Estimated by a model fitted to DFT

compound  theory  remark  result
MoS2(0001) [P63/mmc]/Tl2PtCl6(111) [Fm-3m] interface  surrogate r²SCAN+rVV10  -  interface separation energy 0.26 J/m^2
Ta3Al2C(110) [P4132]/BaO(100) [Fm-3m] interface  surrogate r²SCAN+rVV10  this method failed a lab check: work of separation  interface separation energy 1.77 J/m^2
I4/mmm Pt2Si(112) on P63/mmc AuSn(10-11)  surrogate r²SCAN+rVV10  -  interface separation energy 2.04 J/m^2
HgIn(01-12) [R-3m]/FeSi2(010) [Cmce] interface  surrogate r²SCAN+rVV10  this method failed a lab check: work of separation  interface separation energy 1.71 J/m^2
V2AlC(0001) [P63/mmc]/GaSb(111)A [F-43m] interface  surrogate r²SCAN+rVV10  this method failed a lab check: work of separation  interface separation energy 2.97 J/m^2
GdSb(100) [Fm-3m]/TiS3(10-1) [P21/m] interface  surrogate r²SCAN+rVV10  this method failed a lab check: work of separation  interface separation energy 1.34 J/m^2
LuMg(110) [Pm-3m]/ZnSnSb2(110) [I-42d] interface  surrogate r²SCAN+rVV10  this method failed a lab check: work of separation  interface separation energy 1.85 J/m^2
Ta(100) [Im-3m]/LaSeF(10-10) [P63/mmc] interface  surrogate r²SCAN+rVV10  this method failed a lab check: work of separation  interface separation energy 0.87 J/m^2
Cmcm CrB(021) on C2/m NbAs2(001)  surrogate r²SCAN+rVV10  -  interface separation energy 4.33 J/m^2
SiC(110) (zinc blende structure)–Sr(001) interface  surrogate r²SCAN+rVV10  this method failed its lab check  work of interfacial separation per unit area 1.92 J/m^2
NaLuS2(10-14) [R-3m]/KMgF3(100) [Pm-3m] interface  surrogate r²SCAN+rVV10  -  interface separation energy 0.86 J/m^2
La2BiO2(101) [I4/mmm]/AlP(100) [F-43m] interface  surrogate r²SCAN+rVV10  this method failed a lab check: work of separation  interface separation energy 1.52 J/m^2
Pbam Y4C5(110) on P63/mmc Hf(10-10)  surrogate r²SCAN+rVV10  -  interface separation energy 2.94 J/m^2
Mo3Si(110) [Pm-3n]/InAs(110) [F-43m] interface  surrogate r²SCAN+rVV10  this method failed a lab check: work of separation  interface separation energy 3.05 J/m^2
P-6m2 WC(10-11) on P42/mnm SnO2(101)  surrogate r²SCAN+rVV10  this method failed a lab check: work of separation  interface separation energy 4.03 J/m^2
TmIn3(100) [Pm-3m]/Nb2B3(010) [Cmcm] interface  surrogate r²SCAN+rVV10  -  interface separation energy 3.64 J/m^2
Cr5B3(001) [I4/mcm]/SrPd2(100) [Fd-3m] interface  surrogate r²SCAN+rVV10  -  interface separation energy 3.35 J/m^2
InAs(110) [F-43m]/YF3(010) [Pnma] interface  surrogate r²SCAN+rVV10  -  interface separation energy 0.43 J/m^2
N-terminated MoN(11−20) (δ-MoN type)–In(101) interface  surrogate r²SCAN+rVV10  this method has passed no lab check, and failed one on pairs that react  work of interfacial separation per unit area 0.9 J/m^2
NdRhO3(001) [Pnma]/Si3N4(10-10) [P31c] interface  surrogate r²SCAN+rVV10  -  interface separation energy 3.97 J/m^2
Imm2 Cu2SnTe3(010) on Fm-3m Al(110)  surrogate r²SCAN+rVV10  -  interface separation energy 0.96 J/m^2
FeAl3Si2(100) [Pbcn]/RuB2(100) [Pmmn] interface  surrogate r²SCAN+rVV10  -  interface separation energy 2.98 J/m^2
P4/mmm TiAl(110) on Im-3m W(110)  surrogate r²SCAN+rVV10  -  interface separation energy 4.47 J/m^2
NbPd3(001) [I4/mmm]/PtS(101) [P42/mmc] interface  surrogate r²SCAN+rVV10  this method failed a lab check: work of separation  interface separation energy 2.86 J/m^2
ZrC(100) [Fm-3m]/VIr3(100) [Pm-3m] interface  surrogate r²SCAN+rVV10  -  interface separation energy 3.94 J/m^2
LaBi(100) [Fm-3m]/LaOCl(001) [P4/nmm] interface  surrogate r²SCAN+rVV10  this method failed a lab check: work of separation  interface separation energy 0.31 J/m^2
TaAs2(10-1) [C2/m]/PtSi(101) [Pnma] interface  surrogate r²SCAN+rVV10  -  interface separation energy 1.6 J/m^2
Mo3Ge(111) [Pm-3n]/Nd2O2Se(0001) [P-3m1] interface  surrogate r²SCAN+rVV10  this method failed a lab check: work of separation  interface separation energy 2.16 J/m^2
MgBe2N2(0001) [P-3m1]/AlGaAs2(100) [P-4m2] [zincblende (110)] interface  surrogate r²SCAN+rVV10  -  interface separation energy 0.52 J/m^2
BaNb4O6(100) [P4/mmm]/ThTe(110) [Pm-3m] interface  surrogate r²SCAN+rVV10  -  interface separation energy 2.2 J/m^2
IrO2(100) [P42/mnm]/YB12(110) [Fm-3m] interface  surrogate r²SCAN+rVV10  -  interface separation energy 4.37 J/m^2
Ni3Se2(10-11) [R32]/Y2BiO2(001) [I4/mmm] interface  surrogate r²SCAN+rVV10  -  interface separation energy 2.29 J/m^2